Surrogate-model predictions

When a N_i interstitial beside an extra, interstitial potassium atom in baddeleyite-type HfO2 is calculated with ML-estimated HSE06, the neutral complex dissociation energy is 3.6 eV.